Predictions of a model fitted to DFT for known or invented materials:

| Crystal | Symmetry | Case | Functional | Remark | Result |
|---|---|---|---|---|---|
| triclinic Ba4Ca2Si6O12(CN2)3N2 | P-1 | - | ML-PBE0 | without LO-TO splitting | highest phonon wavenumber at q = 0 (without LO–TO splitting) 2191 1/cm |
| hexagonal ScMoB4 | P6/mmm | (0001) surface | ML-DFT (r2SCAN) | - | specific surface energy 3.1 J m⁻² |
| Tb0.7Hf0.3ON0.43 in contact with gallium nitride | - | - | ML-r²SCAN with hybrid band edges | a learned potential made the glass; this method failed a lab check; 4f levels left out | conduction-band offset ΔEc (barrier for electrons) 1.1 eV |
| KIn2PTe2 | P-4m2 | (001) surface | ML-r²SCAN+rVV10 | - | valence band maximum below the vacuum level 2.4 eV |
| amorphous Ge15Sb24Si18Te34Se9 | - | - | an ML model of a learned potential | - | dens. 4.9 g cm⁻³ |
| orthorhombic V2NiPt6 | Fmmm | - | ML-DFT (r2SCAN) | - | bulk modulus B0 248 GPa |
| Na8CeSi6O18 | R-3m | - | ML-hybrid DFT (HSE06) | - | electronic dielectric constant 2.5 |
| melt-quenched amorphous Sn0.74Ga0.2Zn0.06O1.84 | - | - | ML-r²SCAN+rVV10 | a learned potential made the glass | per-atom formation energy -1.8 eV/atom |